Output of a DFT surrogate for real and hypothetical materials:

We ran ML-r²SCAN+rVV10 on Cs2NaScTlSnBr9 in P21/c and found that its electron effective mass is 5.6 mₑ.
We ran ML-r²SCAN on LiInZn2F8 in I422 and found that its electron effective mass is 0.52 mₑ.
When EuTiPaO6 in P312 is calculated with ML-r²SCAN, the electron effective mass is 16.2 mₑ.
We ran ML-r²SCAN+rVV10 on Ba3Mg3SnS8 in R-3m and found that its electron effective mass is 0.39 mₑ.
We ran ML-r²SCAN on Na2Si5Ag3O15 in Cc and found that its electron effective mass is 13.5 mₑ.
When Y2InAsO7 in Imma is calculated with ML-r²SCAN, the electron effective mass is 0.41 mₑ.
We ran ML-r²SCAN on EuAlSeO6 in P312 and found that its electron effective mass is 10.1 mₑ.
When Fr3RbTe2 in P-4m2 is calculated with ML-r²SCAN+rVV10, the electron effective mass is 0.277 mₑ.
We ran ML-r²SCAN+rVV10 on Ga2SbAs3 in Cmc21 and found that its electron effective mass is 0.196 mₑ.
We ran ML-HSE06 with spin-orbit coupling where it matters, over all directions on CaGeAs2 in I-42d (carriers: electrons) and found that its electron effective mass is 0.45 mₑ.
When C10H11CdClO8 in Cmcm is calculated with ML-r²SCAN+rVV10, the electron effective mass is 4.3 mₑ.
We ran ML-r²SCAN on RbNaOsO4 in C2/c and found that its electron effective mass is 14.2 mₑ.